crystal, symmetry, case, functional, remark, result
monoclinic S3ScTl3, P21/m, (001) surface, ML-r2SCAN+rVV10, -, E_vac − E_VBM 4.40 eV
"TiSiMgON glass (20.3 at.% Ti, 11.9 at.% Si, 6.1 at.% Mg, 44.5 at.% O and 17.3 at.% N)", -, -, ML-HSE06, a learned potential made the glass, predicted energy gap including band tails 3.07 eV
monoclinic As2Ba2Pd3, P21/c, -, ML-HSE06, -, predicted band gap 0.00 eV
monolayer MoSSe (S side down) on Tl(0001), -, -, ML-r2SCAN+rVV10, -, rigid work of separation 0.53 J m-2
cubic Ga2Ge3O12Th3, Ia-3d, -, ML-r2SCAN, without LO-TO splitting, maximum zone-center phonon frequency (no LO-TO splitting) 693 cm^-1
hexagonal CuGe2La2Pt, P-6m2, (10-13) surface, ML-r2SCAN, -, electron work function 3.36 eV
monoclinic CaGa(HAsO4)(AsO4)·2H2O, P21, (10-2) surface, ML-r2SCAN+rVV10, -, E_vac − E_VBM 7.20 eV
monoclinic Mg2Te3Zn, Cc, "N_Te, under the most favorable growth conditions for the defect", ML-r2SCAN+rVV10 with HSE06 band edges, further charges may be stable, defect formation enthalpy with the Fermi energy at midgap 1.34 eV
tetragonal Ga4LaSr, P4/nmm, (001) surface, ML-r2SCAN, -, electron work function 2.27 eV
"Te-Si-Sb glass (9 at.% Si and 7 at.% Sb, balance Te)", -, -, ML-r2SCAN+rVV10, a learned potential made the glass, E-modulus 18.6 GPa
GaAs (100)/TaAl3 interface, -, -, ML-r2SCAN with HSE06 band edges, this method failed a lab check, barrier height ΦBn 0.43 eV
orthorhombic GeIr4N32Ni8Pt3, Pmm2, -, ML-r2SCAN, -, incompressibility 223 GPa
amorphous Ge10Se82S8, -, -, ML-r2SCAN with HSE06's shift, a learned potential made the glass; this method failed a lab check, predicted E_Tauc 1.61 eV
YNi on InGaP2(110), -, -, ML-r2SCAN, -, interfacial energy γ -1.75 J m-2
tetragonal Ga2Ti2Y, I4/mmm, -, ML-r2SCAN, -, ħω_p 3.02 eV
monoclinic As2BaIn2, P2/m, "(001) surface, from the bulk band edges", ML-HSE06, -, E_vac − E_VBM 3.51 eV
"Se-Sb-Sc-S glass (19 at.% Sb, 8 at.% Sc and 6 at.% S, balance Se)", -, -, ML-r2SCAN+D3, a learned potential made the glass, energy of formation (E_form) -0.21 eV/atom
amorphous InTaO4/monolayer WSe2 stack, -, -, ML-r2SCAN with hybrid band edges, a learned potential made the glass; this method failed a lab check, conduction-band offset (insulator minus the semiconductor) -0.13 eV
amorphous B50Sb50 oxynitride with 42% N, -, -, ML-r2SCAN+rVV10, a learned potential made the glass, E-modulus 63 GPa
tetragonal Cu4FeIn3Te8, P-4, -, ML-r2SCAN, -, incompressibility 49.7 GPa
orthorhombic C3Ca4Ni3P2, Cmmm, -, ML-r2SCAN, -, formation energy -0.56 eV/atom
I-4 Ti3Ge(110) on Fm-3m SnTe(110), -, -, ML-r2SCAN+rVV10 with HSE06 band edges, this method failed a lab check, barrier height ΦBn 0.30 eV
Y3PSe3, R3c, -, ML-r2SCAN, -, incompressibility 71 GPa
interface of BaSn0.5Ge0.5O3 with SrSnO3 on a (001) LaYO3 substrate, -, -, an ML model of a dielectric-dependent hybrid+SOC, this method failed a lab check, valence-band offset (first layer minus the second layer) 0.56 eV